# Output of a DFT surrogate (not calculations)

According to ML-r2SCAN meta-GGA, the (110) surface of orthorhombic CaLaGa3O7 in No. 35 has a surface energy per unit area of 1.28 J m⁻².
According to ML-r2SCAN meta-GGA, tetragonal Sc6Ag2Sb3Pd11 in No. 115 has a shear modulus G of 35.1 GPa.
According to ML-r²SCAN+rVV10, amorphous Zn47Mg40Si9Ga4 oxide (remark: a learned potential made the glass) has a Young's modulus (Y) of 102 GPa.
At the ML-r2SCAN meta-GGA level, the (100) surface of NaScSi2O6 pyroxene shows a surface energy per unit area of 1.17 J m⁻².
According to ML-r²SCAN+rVV10, (Ta2O5)0.538(GeO2)0.338(BaO)0.123 glass (remark: a learned potential made the glass) has a mass per unit volume of 6.70 g/cm^3.
At the ML-r²SCAN+rVV10 level, K2HfSe3 in P21/m (at 300 K) shows a lattice thermal conductivity κ_pure of isotopically pure material of 1.23 W m-1 K-1.
According to ML-evGW0, tetragonal HgMnAl4Se8 in No. 81 has an estimated VBM–CBM gap of 3.16 eV.
At the ML-r2SCAN meta-GGA level, VB in contact with Si(110), with Al segregated at the interface shows an interfacial energy per unit area (γ_int) of 1.58 J m⁻².
At the ML-r²SCAN with HSE06 band edges level, a zirconium-for-lutetium substitution (ZrLu) in monoclinic LuNbO4 in No. 13 (at the allowed chemical potentials that minimize its formation energy) (remark: further charges may be stable) shows an E_form (E_F at midgap) of -1.26 eV.
At the ML-HSE06 + spin-orbit coupling level, an InxAl1−xAs (x = 0.75)/In0.3125Al0.6875As0.875Sb0.125 heterostructure (substrate: InP(001)) (remark: this method failed a lab check) shows a conduction-band offset (second layer minus the first layer) of 0.59 eV.
According to ML-r2SCAN meta-GGA, MoP in contact with InAlP2(001) has an interfacial energy per unit area (γ_int) of 1.28 J m⁻².
According to ML-r2SCAN meta-GGA, (Sc2O3)0.45(Al2O3)0.34(Ta2O5)0.21 glass (remark: a learned potential made the glass) has a formation energy per atom of -3.27 eV atom⁻¹.
At the ML-r²SCAN+U level, the interchange of one F atom and one Ag atom in orthorhombic Ag4Cu3F10 in No. 71 (charge: 0) shows an energy required to interchange two atoms on nearby lattice sites of 1.35 eV.
At the ML-r²SCAN+rVV10 with HSE06 band edges level, cubic Laves phase HfMo2(100) on top of orthorhombic GeSe(001), fit 4 (remark: this method failed a lab check) shows a Schottky barrier to the conduction band of 0.84 eV.
At the ML-HSE06 hybrid DFT level, a gallium-for-scandium substitution (GaSc) in triclinic SrSc2(SeO3)4 in No. 2 (remark: further charges may be stable) shows a (+/0) CTL above the VBM of 0.55 eV.
According to ML-r²SCAN+rVV10 with HSE06 band edges, the trigonal La2O2S(01-11)/tetragonal CuInS2(101) interface has a valence-band offset (film minus the substrate) of -0.89 eV.
According to ML-r²SCAN with HSE06 band edges, a tungsten-for-tantalum substitution (WTa) in monoclinic Cd2ScTaO6 in No. 14 (remark: further charges may be stable) has a (+/0) CTL above the VBM of 3.71 eV.
According to ML-r2SCAN meta-GGA, tetragonal Ca2La3YPd4 in No. 127 has an estimated VBM–CBM gap of 0.00 eV.
According to ML-r²SCAN+U, Rb2AgCuCl6 in P3m1 has an unscreened plasma frequency of 1.52 eV.
At the ML model of a dielectric-dependent hybrid + spin-orbit coupling level, an YLuO3/Sr0.5Ca0.5Zr0.25Sn0.75O3 heterostructure (substrate: NaNbO3(001)) (remark: this method failed a lab check) shows a valence-band offset (first layer minus the second layer) of 1.34 eV.
At the ML-r²SCAN+rVV10 with HSE06 band edges level, the rock-salt KF(100)/orthorhombic CaSO4(100) interface shows a valence-band offset (film minus the substrate) of -0.30 eV.
At the ML model of the study of adsorption in HSE06 (starting from r²SCAN's structures) level, the (114) surface of tetragonal Be2CuAu3In2 in No. 115 shows a H adsorption energy (HSE06) of -0.13 eV.
According to ML-r2SCAN meta-GGA, CdO2 in Fd-3 (at 300 K) has a lattice thermal conductivity κ_pure of isotopically pure material of 10.4 W m-1 K-1.
At the ML-r2SCAN meta-GGA level, the (10-14) surface of HgCaO2 in R-3m shows a surface energy per unit area of 0.52 J m⁻².